Estimated by a model fitted to DFT

ML-predicted r2SCAN+rVV10 predicts that the fcc Cu(100)/orthorhombic AlGaN2(010) [wurtzite (10-10)] interface (remark: this method failed a lab check: work of separation) has a separation work of 2.1 J/m2.

ML-predicted r2SCAN+rVV10 predicts that the tetragonal TiAl(110)/tetragonal InGaP2(100) [zincblende (110)] interface (remark: this method failed a lab check: work of separation) has a separation work of 2.05 J/m2.

ML-predicted r2SCAN+rVV10 gives the tetragonal BaO2(001)/tetragonal ZnGeP2(100) interface a separation work of 1.93 J/m2.

ML-predicted r2SCAN+rVV10 predicts that the cubic VH2(110)/cubic GaAs(110) interface (remark: this method failed a lab check: work of separation) has a separation work of 1.52 J/m2.

ML-predicted r2SCAN+rVV10 predicts that the hexagonal Hf(0001)/tetragonal CuGaS2(103) interface (remark: this method failed a lab check: work of separation) has a separation work of 3.04 J/m2.

ML-predicted r2SCAN+rVV10 predicts that the C15 YNi2(111)/monoclinic PbTi3O7(001) interface (remark: this method failed a lab check: work of separation) has a separation work of 2.51 J/m2.

ML-predicted r2SCAN+rVV10 gives Pm-3m NbIr3(110) on P63/mmc Mg(10-10) a separation work of 3.96 J/m2.

ML-predicted r2SCAN+rVV10 predicts that Cmcm ScSi(001) on P-3m1 SrMg2As2(0001) (remark: this method failed a lab check: work of separation) has a separation work of 1.22 J/m2.